Estimates for ideal, clean interfaces

ML-estimated r²SCAN+rVV10 predicts that nickel subsulfide (10-11)/zinc silicon arsenide (100) (remark: this method failed a lab check: work of separation) has a work per unit area to separate the interface into two free surfaces of 0.78 J m⁻².
ML-estimated r²SCAN+rVV10 predicts that I41/amd ScVO4(101) on Fm-3m CaF2(110) has a work per unit area to separate the interface into two free surfaces of 1.12 J m⁻².
ML-estimated r²SCAN+rVV10 predicts that Zr5Al3C (10-10)/barium magnesium tungstate (100) (remark: this method failed a lab check: work of separation) has a work per unit area to separate the interface into two free surfaces of 2.38 J m⁻².
ML-estimated r²SCAN+rVV10 predicts that tantalum disilicide (10-11)/RbErS2 (0001) (remark: this method failed a lab check: work of separation) has a work per unit area to separate the interface into two free surfaces of 0.38 J m⁻².
ML-estimated r²SCAN+rVV10 predicts that A15 tungsten (100)/scandium monosulfide (100) has a work per unit area to separate the interface into two free surfaces of 3.43 J m⁻².
ML-estimated r²SCAN+rVV10 predicts that thorium monoselenide (100)/dinickel germanide (100) has a work per unit area to separate the interface into two free surfaces of 2.24 J m⁻².
ML-estimated r²SCAN+rVV10 predicts that Ti2InN (0001)/platinum (111) has a work per unit area to separate the interface into two free surfaces of 6.2 J m⁻².
ML-estimated r²SCAN+rVV10 predicts that palladium (100)/niobium diantimonide (10-1) has a work per unit area to separate the interface into two free surfaces of 2.6 J m⁻².
ML-estimated r²SCAN+rVV10 gives rubidium iodide (100)/cubic hafnium oxide (110) a work per unit area to separate the interface into two free surfaces of 0.63 J m⁻².
ML-estimated r²SCAN+rVV10 gives a lanthanum (001)/Hf-terminated orthorhombic perovskite-type strontium hafnate (010) stack (remark: this method failed a lab check: a work of adhesion's change between two substrates) a reversible work per unit area to separate the interface into two free surfaces of 1.57 J m⁻².
ML-estimated r²SCAN+rVV10 gives a cadmium (0001)/tugarinovite-type molybdenum dioxide (010) stack (remark: this method has passed no lab check, and failed one on pairs that react) a reversible work per unit area to separate the interface into two free surfaces of 0.65 J m⁻².
ML-estimated r²SCAN+rVV10 predicts that Ir3Si (101)/Li2AgSb (110) (remark: this method failed a lab check: work of separation) has a work per unit area to separate the interface into two free surfaces of 2.4 J m⁻².
ML-estimated r²SCAN+rVV10 gives Nb2AlC (0001)/bismuth telluride (0001) (remark: this method failed a lab check: work of separation) a work per unit area to separate the interface into two free surfaces of 2.41 J m⁻².
ML-estimated r²SCAN+rVV10 predicts that P63/mmc Ru(0001) on P21/m HfSe3(001) (remark: this method failed a lab check: work of separation) has a work per unit area to separate the interface into two free surfaces of 1.71 J m⁻².
ML-estimated r²SCAN+rVV10 gives Pnma NiGe(101) on I222 Ag2BaSnS4(010) (remark: this method failed a lab check: work of separation) a work per unit area to separate the interface into two free surfaces of 1.27 J m⁻².
ML-estimated r²SCAN+rVV10 predicts that silicon (100)/K3OI (110) has a work per unit area to separate the interface into two free surfaces of 0.39 J m⁻².